In2Ga4Sn3 (R3m); ML-r²SCAN; interband ε2 (0.75 eV): 136
Y6Ni7Ge8Pt7 (P-3m1); ML-r²SCAN; interband ε2 (0.75 eV): 45.2
La2Mg3Tl6Ge6C2 (P-31m); ML-r²SCAN; interband ε2 (0.75 eV): 22.2
Mg2InN (Cmcm, No. 63); ML-r²SCAN; interband ε2 (0.75 eV): 15.3